A fitted model's guesses for known or invented materials:

Calculations on a (103)-oriented La5As4Se surface (Immm, #71) with ML-r2SCAN meta-GGA yield a WF of 3.08 eV.
With ML-r2SCAN meta-GGA, we obtain for Sn(SeO4)2 (tin(IV) selenate) (P-3, #147) an ε∞ (r2SCAN) of 2.98.
Calculations on Ti2Ga on CdSe(000-1) with ML-r2SCAN meta-GGA yield a specific interfacial energy of -0.14 J m⁻².
With ML-r2SCAN with HSE06 band edges, we obtain for LaPb3 on β-Ga2O3(100) (remark: this method failed a lab check) an n-SBH of 0.20 eV.
Calculations on the (201) surface of CsBeVS3 (Pnma) with ML-r2SCAN meta-GGA yield an ionization potential (IP) of 3.64 eV.
Calculations on the (111) surface of GdNb3 (Pm-3m) with ML-r2SCAN meta-GGA yield a WF of 3.49 eV.
With ML-HSE06 + SOC, we obtain for GaAs/In0.25Al0.0625Ga0.6875P on GaAs(001) (remark: this method failed a lab check) a conduction band discontinuity ΔEc (positive if higher in the second layer) of 0.24 eV.
Calculations on the a-Ga0.7Dy0.3O1.5/1L-WS2 heterojunction with ML-r2SCAN with hybrid band edges (remark: a learned potential made the glass; this method failed a lab check; 4f levels left out) yield a conduction band discontinuity ΔEc (positive if higher in the insulator) of 0.88 eV.